Surrogate-model predictions

{"formula": "CaAgP(10-10) [P-62m] deposited on GeTe(111) [Fm-3m]", "xc": "ML-r²SCAN+rVV10", "work of separation W_sep [J/m^2]": 1.39}
{"formula": "R-3m PtCoO2(11-20) on F-43m SiGe(110)", "xc": "ML-r²SCAN+rVV10", "remark": "this method failed a lab check: work of separation", "work of separation W_sep [J/m^2]": 2.23}
{"formula": "RbAlF4(001) [P4/mbm] deposited on AlN(10-10) [P63mc]", "xc": "ML-r²SCAN+rVV10", "work of separation W_sep [J/m^2]": 0.27}
{"formula": "Au(111) [Fm-3m] deposited on Cu3PSe4(010) [Pmn21]", "xc": "ML-r²SCAN+rVV10", "remark": "this method failed a lab check: work of separation", "work of separation W_sep [J/m^2]": 0.86}
{"formula": "RuAl(110) in contact with SiO2(0001) (quartz structure)", "xc": "ML-r²SCAN+rVV10", "remark": "this method failed a lab check: a work of adhesion's change between two substrates", "work of separation W_sep [J/m^2]": 0.32}
{"formula": "LiGa(110) [Fd-3m] deposited on AgGaTe2(103) [I-42d]", "xc": "ML-r²SCAN+rVV10", "remark": "this method failed a lab check: work of separation", "work of separation W_sep [J/m^2]": 1.2}
{"formula": "RuAl(100) [Pm-3m] deposited on Ti2O3(11-20) [R-3c]", "xc": "ML-r²SCAN+rVV10", "work of separation W_sep [J/m^2]": 3.57}
{"formula": "Ti3Se4(10-10) [P63/m] deposited on SrCu2O2(100) [I41/amd]", "xc": "ML-r²SCAN+rVV10", "remark": "this method failed a lab check: work of separation", "work of separation W_sep [J/m^2]": 1.53}
{"formula": "P-6m2 NbN(10-11) on Pm-3m ScPd3(110)", "xc": "ML-r²SCAN+rVV10", "work of separation W_sep [J/m^2]": 3.76}
{"formula": "Re(0001) in contact with Ca-terminated CaTiO3(010) (orthorhombic perovskite structure)", "xc": "ML-r²SCAN+rVV10", "remark": "this method failed a lab check: a work of adhesion's change between two substrates", "work of separation W_sep [J/m^2]": 1.19}
{"formula": "Zr2Si(001) [I4/mcm] deposited on PbBr2(100) [Pnma]", "xc": "ML-r²SCAN+rVV10", "remark": "this method failed a lab check: work of separation", "work of separation W_sep [J/m^2]": 2.11}
{"formula": "I41md TaP(103) on P63/mmc NiSb(10-10)", "xc": "ML-r²SCAN+rVV10", "work of separation W_sep [J/m^2]": 1.41}
{"formula": "Pm-3m NbIr3(110) on I41/amd TiO2(112)", "xc": "ML-r²SCAN+rVV10", "remark": "this method failed a lab check: work of separation", "work of separation W_sep [J/m^2]": 1.53}
{"formula": "SrGa2Te4(010) [Cccm] deposited on MgAl2Se4(0001) [R-3m]", "xc": "ML-r²SCAN+rVV10", "work of separation W_sep [J/m^2]": 0.23}
{"formula": "NiAl(110) [Pm-3m] deposited on Ni(110) [Fm-3m]", "xc": "ML-r²SCAN+rVV10", "work of separation W_sep [J/m^2]": 3.87}
{"formula": "MgPd(110) [Pm-3m] deposited on TmTl(110) [Pm-3m]", "xc": "ML-r²SCAN+rVV10", "work of separation W_sep [J/m^2]": 2.16}
{"formula": "W(111) [Im-3m] deposited on HfMo2(100) [Fd-3m]", "xc": "ML-r²SCAN+rVV10", "work of separation W_sep [J/m^2]": 5.9}
{"formula": "R-3m CuAlO2(01-12) on P63/mmc BN(0001)", "xc": "ML-r²SCAN+rVV10", "work of separation W_sep [J/m^2]": 0.38}
{"formula": "ScGe2(010) [Cmcm] deposited on BaI2(001) [Pnma]", "xc": "ML-r²SCAN+rVV10", "remark": "this method failed a lab check: work of separation", "work of separation W_sep [J/m^2]": 0.56}
{"formula": "Ni3Se2(11-20) [R32] deposited on Nb(110) [Im-3m]", "xc": "ML-r²SCAN+rVV10", "work of separation W_sep [J/m^2]": 4.23}
{"formula": "R-3m Y2C(0001) on I4/mcm TiSb2(112)", "xc": "ML-r²SCAN+rVV10", "work of separation W_sep [J/m^2]": 2.43}
{"formula": "Tl(10-10) [P63/mmc] deposited on Ba2SnO4(001) [I4/mmm]", "xc": "ML-r²SCAN+rVV10", "remark": "this method failed a lab check: work of separation", "work of separation W_sep [J/m^2]": 0.54}
{"formula": "Ca2Si(011) [Pnma] deposited on CuAlS2(110) [I-42d]", "xc": "ML-r²SCAN+rVV10", "work of separation W_sep [J/m^2]": 1.19}
{"formula": "TaO2(100) [P42/mnm] deposited on ThNi2(10-11) [P6/mmm]", "xc": "ML-r²SCAN+rVV10", "work of separation W_sep [J/m^2]": 1.65}